Surrogate-model predictions

monoclinic HfO2, V_Hf vacancy beside the Hf vacancy by estimated HSE06 (remark: shallow levels aren't counted) → transition level above valence band (-4/-8) 2.86 eV
4H-SiC, substitutional Be on the C site adjacent to the Sc-on-Si substitution by ML-HSE06 → neutral binding energy 1.71 eV
α-Al2O3, S on the O site beside Be substituting for Al by ML-HSE06 (remark: shallow levels aren't counted) → transition level above valence band (+5/+3) 0.41 eV